Rough figures, taken from calculations and perturbed at random.

According to approximate r²SCAN, the migration energy barrier along the [0 0 1] direction for Niᵢ migration in TiO₂ (P4₂/mnm, rutile, 2+ charge state, unpaired electrons: 2) (remark: By the program's test, r2SCAN's top is a crossing of two electronic states, and not a smooth saddle) equals about 0.80 eV.
The entry for the P-on-As substitutional defect at the interface of Al₀.₅Ga₀.₅As on (001)-oriented GaAs (1.56×10¹⁴ cm⁻²) records the approximate r²SCAN interfacial segregation energy relative to bulk Al₀.₅Ga₀.₅As as 0.0 eV.
Note that the approximate HSE06 interfacial segregation energy relative to bulk In₀.₅Ga₀.₅P for Si in place of Ga or In at the interface of In0.5Ga0.5P on GaAs(001) (1.56×10¹⁴ per cm²) is about 0.11 eV.
Within approximate r²SCAN, the trap level E_t − E_v (2-/3-) for a vacancy of O next to a vacancy of O in monoclinic HfO2 (P21/c) comes to about 5.21 eV.
For C on O's site next to interstitial H in monoclinic ZrO2 (P21/c), approximate HSE06 gives the metastable trap depth E_c − E_t (0/1-) as about 3.03 eV.
The conduction band offset ΔE_c (positive if lower in Ge) that approximate HSE06+SOC assigns to the Ge/ZnₓMg₁₋ₓS (x = 0.1875) interface grown on GaAs(110) (remark: this method failed a lab check: barrier for electrons) is about 0.41 eV.
In this work, the binding energy E_b (n-type limit, E_F = E_c, isolated defects minus complex) for zinc at the indium position neighboring hafnium at the indium position in bixbyite In₂O₃ (Ia3̄) at the approximate HSE06 level is about 0.31 eV.
The approximate r²SCAN functional places the metastable trap level E_t − E_v (3-/4-) for magnesium at the hafnium position neighboring carbon at the oxygen position in HfZrO₄ (Pc, chemically ordered alloy) at 3.17 eV.
In approximate r²SCAN, the metastable trap level E_t − E_v (1-/2-) associated with sodium at the zinc position neighboring sodium at the zinc position in zinc-blende ZnS (F4̄3m) is 1.01 eV.
For a system consisting of F as an interstitial at the interface of Si0.5Ge0.5 on Si(111) (1.95×10¹⁴ per cm²) (remark: the alloy is an ordered stand-in), the approximate HSE06 energy of an interstitial in bulk Si relative to the main interface site is 0.0 eV.
The approximate r²SCAN interfacial segregation energy relative to bulk InP for Ge in place of Ga or In at the interface of In0.5Ga0.5As on InP(001) (1.43×10¹⁴ per cm²) is about -0.2 eV.
Note on the GaAs/Ge(110) interface: valence band offset ΔE_v (positive if lower in Ge) with approximate r²SCAN is about -0.52 eV.
In the case of a Σ17(410) boundary in Mo with O inserted in cavity 1 and S substituted for the small-volume Mo atom, the energy of segregation per defect from approximate r²SCAN is -2.2 eV.
This section concerns a substitutional sulfur dopant neighboring a substitutional sulfur dopant in diamond-cubic Ge, whose binding energy E_b (S_Ge¹⁺ + S_Ge¹⁺ ⇌ (S_Ge-S_Ge)²⁺, isolated defects minus complex) in approximate HSE06 is 2.6 eV.
The ideal work of separation (W_sep) that approximate r2SCAN+rVV10 assigns to the hexagonal ZrNi₃(0001)/rhombohedral Pt₃Te₄(0001) interface is 2.0 J/m².
